Properties predicted by machine learning for real and hypothetical materials (not simulated directly).

We ran ML-HSE06 on SrIn4Ge2 in Cmmm and found that its estimated electronic band gap is 0.0 eV.
When AuBF₂ in P6₃/mmc is calculated with an ML model of an optimally tuned hybrid with spin-orbit coupling, the estimated electronic band gap is 2.3 eV.
When Mg6O13 in Cmcm is calculated with ML-HSE06, the estimated electronic band gap is 5.0 eV.
We ran ML-HSE06 on Hg₂BeMgSeS₃ in Pmm2 and found that its estimated electronic band gap is 1.8 eV.
When ordered Zn₁.₇₅Cd₅.₂₅Ga₂As₃ in Pm is calculated with ML-HSE06, the estimated electronic band gap is 0.0 eV.
When Sr₂LaAl₂O₇ in I4/mmm is calculated with ML-HSE06, the estimated electronic band gap is 0.0 eV.
We ran ML-HSE06 on Rb₂Mg(SCN)₄·2H₂O in C2/c and found that its estimated electronic band gap is 5.2 eV.
When Ac2Al2Hg3Ir2Se12 in Pm is calculated with ML-HSE06, the estimated electronic band gap is 1.5 eV.
We ran ML-HSE06 on Sr4Al2Ga4O13 in P2/c and found that its estimated electronic band gap is 5.0 eV.
We ran ML-HSE06 on Cs3K(SeO3)2 in P-3m1 and found that its estimated electronic band gap is 5.5 eV.
We ran ML-HSE06 on Ni3SnGeOsO10 in R-3m and found that its estimated electronic band gap is 0.9 eV.
When BaPt4Bi2 in I4/mmm is calculated with ML-HSE06, the estimated electronic band gap is 0.0 eV.